Approximate values: calculated results with some random noise added.

Next is the Sr_Hf–Ti_Hf center in baddeleyite-type hafnium oxide, where approximate PBE0 puts the binding energy of the complex (positive if bound) for Sr_Hf²⁻ + Ti_Hf⁻ -> (Sr_Hf-Ti_Hf)³⁻ at -0.5 eV.
The short answer is that the approximate r2SCAN meta-GGA binding energy of the complex (positive if bound) for Zn_Ga⁻ + V_As⁺ -> (Zn_Ga-V_As)⁰ for the Zn_Ga–V_As center in zincblende gallium arsenide (remark: v_As can rearrange into a lower defect) is 0.5 eV.
According to approximate PBE0, the binding energy of the complex (positive if bound) for O_N⁺ + Zn_Al⁻ -> (O_N-Zn_Al)⁰ for the O_N–Zn_Al center in 2H-aluminum nitride equals 0.71 eV.
The approximate HSE06 hybrid DFT result for the binding energy of the complex (positive if bound) for Ti_Hf⁰ + O_i²⁺ -> (Ti_Hf-O_i)²⁺ of the Ti_Hf–O_i center in monoclinic hafnium oxide is about 0.6 eV.
Applied to the Ti_Hf–O_i center in baddeleyite-type hafnium oxide, approximate PBE0 gives the binding energy of the complex (positive if bound) for Ti_Hf⁻ + O_i²⁻ -> (Ti_Hf-O_i)³⁻ as -0.03 eV.
According to approximate PBE0, the binding energy of the complex (positive if bound) for N_O⁰ + Zr_Al⁺ -> (N_O-Zr_Al)⁺ for the N_O–Zr_Al center in sapphire (alumina) equals 0.13 eV.
The entry for the Hf_Y–V_Y center in cubic yttrium oxide (remark: the host may rearrange around Hf_Y–v_Y(+1)) records the approximate PBE0 binding energy of the complex (positive if bound) for Hf_Y⁺ + V_Y⁰ -> (Hf_Y-V_Y)⁺ as about 0.3 eV.
According to approximate HSE06 hybrid DFT, the binding energy of the complex (positive if bound) for Fermi energy at mid-gap for C on Si's site next to P on Si's site in α-quartz SiO2 (P3221) equals about 0.43 eV.
For reference, the approximate HSE06 hybrid DFT binding energy of the complex (positive if bound) for Te_Si²⁺ + H_i⁻ -> (Te_Si-H_i)⁺ for the Te_Si–H_i center in diamond cubic silicon is 2.4 eV.
Property: binding energy of the complex (positive if bound) for Fermi energy at the conduction band edge; system: N on P's site next to interstitial H in zinc-blende InP (F-43m); approximate HSE06 hybrid DFT value: 1.19 eV.
When Ca on Al's site next to interstitial Cu in alpha-Al2O3 (R-3c) is treated with approximate PBE0, the binding energy of the complex (positive if bound) for Ca_Al⁻ + Cu_i²⁺ -> (Ca_Al-Cu_i)⁺ is 0.71 eV.
We report the approximate HSE06 hybrid DFT binding energy of the complex (positive if bound) for Fermi energy at the conduction band edge for the Ga_Hf–N_O center in HZO (Pc, ordered alloy) (remark: Ga_Hf–N_O(-4) can rearrange into a lower defect; some electrons of Ga_Hf–N_O(-4) may be the host's own; the host may rearrange around Ga_Hf–N_O(-4); some electrons of Ga_Hf(-3) may be the host's own; the host may rearrange around Ga_Hf(-3)) as -0.6 eV.
Note that the approximate HSE06 hybrid DFT binding energy of the complex (positive if bound) for Fermi energy at the valence band edge for the O_P–V_Ga center in zincblende gallium phosphide (remark: v_Ga can rearrange into a lower defect) is about 1.61 eV.
